Formula; Symmetry; System; Method; Remark; Result
La3LuO6; R3; -; ML-r²SCAN; without LO-TO splitting; maximum zone-center phonon frequency (no LO-TO splitting) 551 cm⁻¹
NaNbO3/Sr0.5Ca0.5ZrO3 on SrTiO3(001); -; -; an ML model of a dielectric-dependent hybrid with spin–orbit coupling; this method failed a lab check; valence band offset ΔEv (positive if lower in the second layer) 0.32 eV
ordered Ca2Hf0.5Zr0.5Se4; Cmcm; -; ML-HSE; -; ε_inf 6.40
P21/m Nb2Se3(10-1) on P-421m BaTe3(100); -; -; ML-r²SCAN+rVV10 with HSE06 band edges; this method failed a lab check; Schottky barrier to the conduction band 0.53 eV
RbMnI3; Pm-3m; -; ML-r²SCAN+rVV10; -; CBM effective mass 0.64 mₑ
ZnGa4Fe4Po; P1; (11-1) surface; ML-r²SCAN; -; CO adsorption energy (r2SCAN) -1.40 eV
melt-quenched amorphous Ti0.39Al0.33Hf0.28O1.6N0.16; -; -; ML-r²SCAN+rVV10; a learned potential made the glass; formation energy relative to the pure elements -3.22 eV atom⁻¹
BiLu2O2; I4/mmm; -; ML-r²SCAN+rVV10; -; bulk modulus 84 GPa
Cu2ZnGeSe2S2; Fmm2; -; ML-HSE; -; ε_inf 7.67
Hf5Si3/diamond(110) metal-semiconductor junction; -; -; ML-r²SCAN; -; γ_int 3.59 J m-2
Y4SbO4I; C2/m; (131) surface plane; ML-r²SCAN; -; VBM depth below vacuum 3.53 eV
melt-quenched amorphous Zr57B43 (at.%, 2.332 g/cm3); -; -; ML-r²SCAN; a learned potential made the glass; ε(0) 16.9
Ni5SnAs2; Immm; -; ML-r²SCAN+rVV10; -; bulk modulus 160 GPa
GaP0.4375As0.5625/AlP, strained to GaAs (001); -; -; ML-HSE06 with spin–orbit coupling; this method failed a lab check; valence band offset ΔEv (positive if lower in the second layer) 0.79 eV
Cs2PdSn2; Cmcm; (010) surface plane, from the bulk band edges; ML-HSE; -; VBM depth below vacuum 2.10 eV
MgAl2GeN4; Pmn21; neutral V_N, at the N-rich extreme; ML-r²SCAN; -; ΔEf 4.81 eV
amorphous Nb38As36Ge26 oxide; -; -; ML-r²SCAN+rVV10; a learned potential made the glass; ρ 4.00 g/cm³
TiNbV2O6; P1; at 300 K; ML-r²SCAN+U; -; lattice thermal conductivity κ_pure of isotopically pure material 12.1 W/(m·K)
Cd0.5Mg0.5S0.6875Te0.3125/InP on InP(001); -; -; ML-HSE06 with spin–orbit coupling; this method failed a lab check; conduction band offset ΔEc (positive if lower in the first layer) -0.30 eV
melt-quenched amorphous Al2O3–ZrO2–SiO2 (66.7 mol% Al2O3, 26.7 mol% ZrO2, 6.7 mol% SiO2); -; -; ML-r²SCAN with HSE06's shift; "a learned potential made the glass; this method failed a lab check"; estimated optical gap E_opt from Tauc extrapolation 5.64 eV
Mn3PdO8; R-3m; -; ML-r²SCAN+U+rVV10; -; formation energy from the elements -1.41 eV atom⁻¹
La2GaN3; C2/c; Zr_La; ML-DD-RSH-CAM; further charges may be stable; (+1/0) CTL above the VBM 2.64 eV
Zr6Hg3Sb6Te11Pb3Se9; Pmm2; -; ML-HSE; -; estimated bandgap 0.44 eV
triclinic CaGe2O5; -; Ca_Ge, defect formation energy minimized over growth conditions; ML-r²SCAN with HSE06 band edges; further charges may be stable; formation energy for EF in the middle of the band gap 3.68 eV
Li16Ta15PO48; Cm; -; ML-r²SCAN0; without LO-TO splitting; maximum zone-center phonon frequency (no LO-TO splitting) 1021 cm⁻¹
ScZrGa2; Amm2; neutral V_Zr, at the Zr-rich extreme; ML-r²SCAN; -; ΔEf 3.50 eV
Bi2ZnZrO6; R3; N on O's site; ML-DD-RSH-CAM; further charges may be stable; (0/-1) CTL above the VBM 1.89 eV
TlNi2AgF6; Pnma; -; ML-r²SCAN+U and HSE06; -; ε_inf 2.99
Sn2Se3O; Pm; -; ML-r²SCAN+rVV10; without LO-TO splitting; maximum zone-center phonon frequency (no LO-TO splitting) 497 cm⁻¹
CsMg2P3O10; Pbcn; -; ML-r²SCAN; -; mh* 10.9 mₑ
Mn2IrSi; F-43m; one silicon and one iridium atom with their lattice sites swapped, charge: 0; ML-r²SCAN; -; total energy change on exchanging the positions of two nearby atoms 1.00 eV
Fm-3m Pt(111)/Pmn21 Ag3PS4(100) contact; -; -; ML-r²SCAN+rVV10 with HSE06 band edges; this method failed a lab check; Schottky barrier to the conduction band 1.18 eV